ML-r²SCAN+rVV10 gives Ti6Sn2C [P-3m1] a bulk modulus K of 129 GPa.
ML-r²SCAN gives the Ag_Pt + Pt_Ag antisite pair in Pd2PtAg2 [R-3m] (charge: 0) a ΔE for site exchange of a nearby atom pair of -0.03 eV.
ML-HSE06 gives the (11-2) surface plane of Nd(SO4)Cl [P21/c] (from the bulk band edges) (remark: 4f levels left out) an E_vac − E_VBM of 8.90 eV.
ML-r²SCAN+rVV10 with HSE06 band edges gives a Ba2ZnO3 (001)/CsBr (100) stack a valence band step from CsBr to Ba2ZnO3 of 1.12 eV.